Estimates, from a fitted model

Columns: ML-estimated bulk modulus [GPa]; ML-estimated formation enthalpy [eV per atom]; ML-estimated Debye temperature [K]
CuCa (Pm3̄m, #221) 36 -0.09 240
In₂Ti₃Se₉ 37 -0.97 200
CuH₂ 60 0.13 410
AsPd₃Sn₂ 110 -0.51 220
In0.539Nb2.9V0.1Te4 73 -0.53 210
In₂Zn₂Se₅ 45 -0.69 210
Er₂Ge₄CN₆ 120 -0.67 440
TbH3 (P-3c1) 80 -0.62 430
F2 4.0 -0.22 160
CoMgP (P-62m) 120 -0.66 490
Sb2S (Pn-3m) 40 -0.16 200
CrAs0.86Sb0.14 100 -0.29 370
Ru₄ErP₁₂ 180 -0.66 560
Er₅Si₃ 79 -0.84 300
O₀.₉S₀.₁ 6.7 -0.09 190
SrCsSbP₂O₈ 37 -2.55 280
NdN₄ 73 -0.34 350
CsNbPO5 58 -2.71 360
Li₁₅Ge₄ 29 -0.34 420
Ir₂Al₂Yb 160 -0.89 250
Ta₂Zr 140 -0.05 180
Ba2YCu2.72Mn0.28O6.85 110 -2.22 390
Na0.2Ag0.8MgF3 80 -2.89 390
SiSe 27 -0.43 240
Zn₃RbTe₂ClO₇ 37 -1.55 250
Pb₄Ta₂O₉ 48 -2.07 210
HfB4 (P4/mbm) 250 -0.61 710
Si₃N 100 -0.23 610
V₂Mn₃SrH₂Se₁₀ 32 -0.80 200
Na₂BaF₄ 47 -3.50 350
Zn3HgICl6 15 -1.16 140
Rb2OsF6 25 -2.49 200